Estimates for ideal, clean interfaces

compound; method; remark; W_sep [J/m^2]
face-centered cubic Rh(100)/cubic Tl2PtCl6(100) junction; estimated r²SCAN+rVV10; this method failed a lab check: work of separation; 1
cubic LaPt2(111)/TaN(10-10) (P-6m2) junction; estimated r²SCAN+rVV10; -; 2.3